Approximate values: calculated results with some random noise added.

Note that the approximate HSE06+SOC shift of the electron barrier for the P_Si defect coordinated to 4 Ti and 2 Si at site 3 in plane 1 of Si/a-Ti0.50Si0.50 junction sample 7 is about -0.03 eV.
If approximate r2SCAN is used for As-vacancy-assisted migration of As-site S in ordered zincblende In0.5Ga0.5As (P-4m2, 2+ charge state) (remark: The search reached its limit of time before it had tried every likely hop, so a lower path is likelier than usual; The guest and the vacancy have formal charges of one sign, so they may repel, and be kept together only by the definition), the resulting upper bound on the migration barrier (within the (0 0 1) plane) is about 2.72 eV.
The approximate PBE0 binding energy (positive if they attract) (Sr_Hf(-2) + Ta_Hf(+1) → Sr_Hf–Ta_Hf(-1)) for a Sr–Ta defect pair (Sr_Hf–Ta_Hf) in monoclinic hafnia (P21/c) is about 1.1 eV.
When B on C's site next to B on C's site in 3C-SiC (F-43m) is treated with approximate HSE06, the binding energy (positive if they attract) (between neutral defects) is 1.1 eV.
We consider the Sn_Ge substitutional defect with 1 Ti, 2 Ge and 1 Si nearest neighbors at site 3 in plane 1 of Si0.5Ge0.5/a-Ti0.33(Si,Ge)0.67 interface sample 2, for which the approximate HSE06+SOC shift of the electron barrier is about 0.05 eV.
System: Si on Al's site next to a vacancy of O in rhombohedral LaAlO3 (R-3c); functional: approximate r2SCAN; lowest energy found relative to the nearest pair (charge +3, 4.34 Å apart): about 0.07 eV.
Evaluating the binding energy (positive if they attract) (Al_Zr(+1) + Cl_O(+3) → Al_Zr–Cl_O(+4)) for an Al–Cl defect pair (Al_Zr–Cl_O) in baddeleyite (zirconium dioxide) (remark: the host may rearrange around Al_Zr–Cl_O(+4); the host may rearrange around Al_Zr(+1); the host may rearrange around Cl_O(+3)) with approximate PBE0 gives about 2.18 eV.
For TiO2(101) (P42/mnm)/tetragonal La2Pd2O5(110), the conduction offset (film less substrate) at the approximate r²SCAN+rVV10 with HSE06 band edges level of theory is about -0.5 eV.
In approximate r²SCAN+rVV10, the unrelaxed work of separation associated with a Ti(11-20) contact to 1L HfS2 (remark: the sheet didn't stay whole) is 3.43 J/m².
For interstitial Ta diffusion in zircon-type ZrSiO4 (I41/amd, 5+ charge state), the migration barrier (along [0 0 1]) expected from approximate r2SCAN is 1.37 eV.
